Si0.59375Ge0.40625–Si0.625Ge0.375 heterointerface on Si(001) / ML-HSE06 + spin-orbit coupling (remark: this method failed a lab check) / barrier height for holes going from Si0.59375Ge0.40625 to Si0.625Ge0.375: 0.03 eV
ZrW2(110) [Fd-3m]/Ta3N5(110) [Cmcm] / ML-r²SCAN+rVV10 with HSE06 band edges (remark: this method failed a lab check) / φ_Bn: 0.22 eV
rhombohedral CrF6Zn(01-12) surface (space group R-3), from the bulk band edges / ML-r²SCAN+U / E_vac − E_VBM: 9.12 eV
Ru2ZnGa3 (space group P4/nmm), (201) surface / ML-DFT (r2SCAN) / E_ads(H) from r2SCAN: -0.58 eV
Ti5Si4(001) [P4_12_12]/SiC2N4(100) [Pn-3m] / ML-r²SCAN+rVV10 with HSE06 band edges (remark: this method failed a lab check) / φ_Bn: 2.80 eV
cubic In2O3 (space group Ia-3), carbon at the oxygen position / ML-PBE0 (remark: further charges may be stable) / acceptor ionization energy (0/−): 2.93 eV
ZnTh2O5 (space group P-1), interstitial O / ML-r²SCAN with HSE06 band edges (remark: further charges may be stable) / acceptor ionization energy (0/−): 1.46 eV
In0.625Al0.375P–In0.1875Ga0.8125As0.3125P0.375Sb0.3125 heterointerface on GaSb(110) / ML-HSE06 + spin-orbit coupling (remark: this method failed a lab check) / barrier height for holes going from In0.625Al0.375P to In0.1875Ga0.8125As0.3125P0.375Sb0.3125: -0.64 eV
orthorhombic FeNbO4 (space group Pnna), manganese at the iron position / an ML model of the study of a defect (r²SCAN, against HSE06's band edges) (remark: further charges may be stable) / formation energy of the defect with the Fermi level at mid-gap, under growth conditions that favour it: -0.01 eV
rhombohedral ordered Ba1.5Sr0.5Pd2Cl9F3 (space group R3m) / ML-HSEsol / enthalpy of formation: -1.72 eV atom⁻¹
cubic Pd (space group Fm-3m), dilute Ir impurity / ML-DFT (r2SCAN) / solution energy E_sol (elemental solute reference): 0.46 eV
Be(0001) [P6_3/mmc]/SrS2(112) [I4/mcm] stack, lattice match 4 / ML-r²SCAN+rVV10 (remark: this method failed a lab check) / interface separation energy: 1.09 J m⁻²
tetragonal Ba3Sn2 (space group P4_32_12), indium at the tin position / ML-r²SCAN with HSE06 band edges (remark: further charges may be stable) / acceptor ionization energy (0/−): 0.35 eV
a-Ge20Sb11Te51Se18 (at.%) / ML-r²SCAN+rVV10 (remark: a learned potential made the glass) / elastic modulus (E): 19.4 GPa
Si channel with a P0.9Y0.1O2.4 dielectric / ML-r²SCAN with hybrid band edges (remark: a learned potential made the glass; this method failed a lab check) / conduction band discontinuity (P0.9Y0.1O2.4 minus Si): 4.00 eV
tetragonal MnNbSi (space group I4mm) / ML-DFT (r2SCAN) / shear modulus G: 100 GPa
B6O (space group R-3m), Cl on O's site, in the growth that favours it most / ML-r²SCAN with HSE06 band edges (remark: further charges may be stable) / defect formation enthalpy with the Fermi energy at midgap: 2.40 eV
amorphous Hf79Y17Sr4 oxide / ML-r²SCAN+rVV10 (remark: a learned potential made the glass) / density ρ: 8.59 g/cm³
Mn in Cu at 500 K / ML-DFT (r2SCAN) / intergranular segregation free energy: -0.24 eV
a-B2O3–Al2O3–La2O3–SiO2 (32.2 mol% B2O3, 21.7 mol% Al2O3, 20 mol% La2O3, 26.1 mol% SiO2) / ML-r²SCAN+rVV10 (remark: a learned potential made the glass) / density ρ: 3.64 g/cm³
a-La2O3–ZrO2–Al2O3 (37 mol% La2O3, 55.1 mol% ZrO2, 8 mol% Al2O3) / ML-r²SCAN+rVV10 (remark: a learned potential made the glass) / elastic modulus (E): 101 GPa
triclinic Ag18AuBi5Se18(1-10) surface (space group P1) / ML-r²SCAN+rVV10 / surface formation energy: 0.44 J m⁻²
amorphous Ta46Si36Nb11Ga7 oxide / ML-r²SCAN+rVV10 (remark: a learned potential made the glass) / elastic modulus (E): 73 GPa
orthorhombic AlBaGa2Sn (space group Imm2) / ML-DFT (r2SCAN) / compression modulus: 49.4 GPa
monoclinic AlO9V3 (space group C2/c), fluorine at the oxygen position, in the growth that favours it most / ML-r²SCAN with HSE06 band edges (remark: further charges may be stable) / defect formation enthalpy with the Fermi energy at midgap: 0.07 eV
BL ScSbSe4 / ML-r²SCAN+rVV10 (remark: this method failed a lab check) / separation work: 0.293 J m⁻²
interface between Al(001) and rutile-type GeO2(110) / ML-r²SCAN+rVV10 with HSE06 band edges / φ_Bn: 0.39 eV
NaErS2(0001) [R-3m]/Ga2Se3(010) [Cc] junction / ML-r²SCAN+rVV10 with HSE06 band edges (remark: 4f levels left out) / barrier height for holes going from NaErS2 to Ga2Se3: 0.12 eV
rhombohedral ordered Cs0.5K2Rb0.5InCl6 (space group R3) / ML-r²SCAN+rVV10 / effective mass of holes: 19.1 m₀
tetragonal ordered LiIn0.5Ga0.5Te2 (space group I-4) / ML-r²SCAN+rVV10 / conduction-band effective mass: 0.51 m₀
monoclinic AlFO3Te (space group P2_1/c) / ML-hybrid DFT (HSE06) / predicted band gap: 5.22 eV
Ta4Fe2TeS7 (space group I-42m), (211) surface / ML-DFT (r2SCAN) / surface formation energy: 0.71 J m⁻²